Estimates from a network trained on simulations for possibly hypothetical materials (not simulated directly)

With ML-r2SCAN meta-GGA, we obtain for V2Ti3In [P4/mmm] a spin polarisation of current of 7 %.